Machine-learning estimates, not calculations

formula	case	functional	remark	ε(+2/+1) referenced to the valence band edge [eV]
zinc-blende ZnS	interstitial S as a nearest neighbour of the C_S substitutional defect	ML-HSE06	shallow levels aren't counted	0.32